# Output of a DFT surrogate for materials that may not exist

[ML-HSE06+D3] tetragonal Mo2LaTlO8 (space group #82): predicted band gap = 3.46 eV
[ML-HSE06] tetragonal Co8CaSr3Ge8 (space group #139): predicted band gap = 0.00 eV
[ML-DD-r2SCANH with spin-orbit coupling] triclinic InMnBa2S5 (space group #2): predicted band gap = 1.80 eV
[ML-HSE06] monoclinic C2H4AgCl5O5 (space group #9): predicted band gap = 3.31 eV
[ML-HSE06] monoclinic ordered FeAs0.5P1.5 (space group #6): predicted band gap = 1.27 eV
[ML-HSE06] cubic CrNaC4O4 (space group #215): predicted band gap = 4.34 eV
[ML-HSE06] triclinic Al7GaLa4Lu4O24 (space group #2): predicted band gap = 6.35 eV
[ML-GW (G0W0 from r2SCAN)] orthorhombic ScLaO2H2F4 (space group #74): predicted band gap = 9.34 eV